Estimates only: a machine-learned model predicted what each named method would give, and no value below is a calculation or measurement. Some random noise has been added.

For reference, the estimated HSE06 binding energy (neutral pair relative to its separate neutral parts, positive if bound) for La occupying one Sn site adjacent to Al on the Sn sublattice in SnO is -0.1 eV.
According to estimated HSE06, the full dissociation energy (cost of separating the cluster into a vacancy and individual dopants, all neutral) for the dopant-decorated vacancy GeIn2V in silicon equals about 4.18 eV.
Here the interstitial trapping energy (energy before capture minus energy after, neutral charge states throughout) for a cluster of three Al substituted next to a vacancy in silicon with W at an interstitial site attached is given by estimated HSE06 as 2.8 eV.
Checked the estimated r2SCAN+rVV10 work of separation for SnO2(110) (rutile structure) coated with Pd(001), with 0.91 ML of B at the boundary (remark: this method failed a lab check: a work of adhesion's change between two substrates) and got 1.85 J/m².
We report the estimated r2SCAN segregation energy (energy change on moving the dopant from inside the semiconductor to its most stable interface site) for a single Ga atom replacing Si at the interface that SiGe3(001) forms with amorphous Y0.9Hf0.1O1.55 (remark: an idealized interface; a learned potential made the glass) as -0.2 eV.
With the estimated HSE06 functional, the binding energy (drop in energy from two distant neutral defects to one neutral pair) for the product of the Cu interstitial falling into a vacancy on the O sublattice in monoclinic HfO2 works out to 1.5 eV.
For the relaxed separation energy per unit area of the Pd(001)/Sr-ended orthorhombic perovskite-type SrSnO3(010) junction incorporating 0.89 ML of Mg (remark: not checked against measurements), estimated r2SCAN yields 1.0 J/m².
Our estimated r2SCAN+rVV10 estimate of the relaxed work of separation (impurity left on the energetically preferred surface) for a film of Sb(0001) on ζ-Fe2N-type W2C(111) with 1.0e15 B atoms per square centimetre at the interface (remark: this method has passed no lab check, and failed one on pairs that react) is 1.32 J/m2.
For the defect-pair binding energy for an interstitial Hf atom immediately neighbouring an extra Pd atom between lattice sites in SiGe (remark: all defects neutral), the estimated HSE06 value is 1.19 eV.
In estimated r2SCAN, the bulk-to-interface segregation energy associated with Sb at a site normally held by Si at the interface of Zr on Si(111) (remark: an idealized interface) is about -1.0 eV.
Estimated r2SCAN puts the interfacial segregation energy for substitutional Ge on the Si site at the interface of Mo3Ge on Si(001) (remark: an idealized interface) at about -0.10 eV.
